About these data: all values are estimated by a machine-learned model of the named method and are neither calculated nor measured. Some random noise has been added.

The work of separation that surrogate r2SCAN meta-GGA assigns to the Cr(110)/fluorite-structured SrF2(111) junction incorporating 13.9 atoms of boron per square nanometre (remark: not checked against measurements) is 0.29 J/m2.
Density functional theory with surrogate r2SCAN meta-GGA puts the work of separation (relaxed separated slabs minus the joined interface, per unit area, with the impurity on its preferred side) for the Zr(0001)/A-type sesquioxide-structured La2O3(0001) boundary decorated with 1.08 ML of boron (remark: not checked against measurements) at 1.42 J/m2.
When TiN(001) on sinoite-structured Si2N2O(110) with 4.0e14 oxygen atoms per square centimetre trapped beneath the film (remark: this method failed its lab check) is treated with surrogate r²SCAN+rVV10, the work of separation after relaxation is 1.69 J/m2.
Checked the surrogate r²SCAN+rVV10 work of separation (relaxed, with the impurity staying on whichever surface gives the lower energy) for rutile-structured IrO2(100) covered first with zirconium at an areal density of 7.1 nm^-2 and then with CuPd(110) (remark: this method has passed no lab check, and failed one on pairs that react) and got 1.87 J/m2.
With surrogate r2SCAN meta-GGA, the work of separation for the In(101)/ZrO2(001) (baddeleyite type) interface after the addition of boron at 1.13 monolayer coverage (remark: not checked against measurements) is about 0.38 J/m2.
For Pd(111) bonded to anti-CdI2-structured Ta2C(01-12) with 9.9e14 atoms/cm² of carbon in between (remark: this method has passed no lab check, and failed one on pairs that react), we find the surrogate r²SCAN+rVV10 relaxed interfacial work of separation to be 3.1 J/m2.
For the work of separation (relaxed, with the impurity staying on whichever surface gives the lower energy) of the W(110)/molybdenum disilicide-structured WSi2(110) boundary decorated with an amount of magnesium equivalent to 0.85 ML (remark: this method has passed no lab check, and failed one on pairs that react), surrogate r²SCAN+rVV10 yields 2.9 J/m2.
With exchange and correlation described by surrogate r²SCAN+rVV10, the relaxed work of adhesion for Ga2O3(100) (β-gallia type) covered first with an amount of chlorine equivalent to 0.44 ML and then with Zn(0001) (remark: this method failed a lab check: a work of adhesion's change between two substrates) is 0.6 J/m2.
Result for Y(0001)/rock salt-structured HfC(001) with chlorine at a dose of 1.1e15 cm^-2 between film and substrate (remark: this method has passed no lab check, and failed one on pairs that react), surrogate r²SCAN+rVV10 level, work of adhesion (energy per area to part the interface into relaxed surfaces, leaving the impurity where the energy is lower): about 0.23 J/m2.
For Sn(100) deposited over 11.4 atoms/nm² of hydrogen on HfO2(001) (baddeleyite type) (remark: not checked against measurements), the relaxed interfacial work of separation expected from surrogate r2SCAN meta-GGA is 0.1 J/m2.
Note on Mo(110) on bixbyite-structured Sc2O3(110) with 8.8e14 hydrogen atoms per square centimetre trapped beneath the film (remark: this method failed a lab check: a work of adhesion's change between two substrates): relaxed film-substrate work of separation with surrogate r²SCAN+rVV10 is about 1.3 J/m2.
The predicted relaxed work of separation for the interface between Cr(110) and TaN(001) (rock salt type) containing carbon at 3.5 atoms per nm² (remark: this method has passed no lab check, and failed one on pairs that react), using surrogate r²SCAN+rVV10, is about 3.0 J/m2.
Note that the surrogate r²SCAN+rVV10 interfacial work of separation for the Ag(111)/rutile-structured RuO2(110) junction incorporating sulfur at a dose of 3.4e14 cm^-2 (remark: this method has passed no lab check, and failed one on pairs that react) is 1.09 J/m2.
For the relaxed adhesion energy (work per area to split the interface, minimized over which surface keeps the impurity) for Ga(010) on B-type pentoxide-structured Nb2O5(111) with magnesium at an areal density of 6.9 nm^-2 between them (remark: not checked against measurements), the surrogate r2SCAN meta-GGA value is 1.8 J/m2.
For the impurity-modified work of separation for a film of Co(0001) on Ti-ended tetragonal perovskite-structured PbTiO3(100) with 3.1e14 titanium atoms per square centimetre at the interface (remark: not checked against measurements), the surrogate r2SCAN meta-GGA value is 2.3 J/m2.
The surrogate r2SCAN meta-GGA number for the relaxed separation energy per unit area of the K(110)/Hf-ended aluminium diboride-structured HfB2(0001) stack with sulfur at 1.83 monolayer coverage between the layers (remark: not checked against measurements) is about 1.0 J/m2.
When the Os(0001)/Ga2O3(100) (β-gallia type) interface after the addition of 12.3 atoms/nm² of boron (remark: not checked against measurements) is treated with surrogate r2SCAN meta-GGA, the relaxed separation energy per unit area is 1.52 J/m2.
In this work, the relaxed work of separation (cost per unit area of detaching the film, with the impurity on the more favourable face) for Na(110) on ruthenium diboride-structured OsB2(110) with carbon impurities at 9.0e14 cm⁻² where the two meet (remark: not checked against measurements) at the surrogate r2SCAN meta-GGA level is 0.9 J/m2.
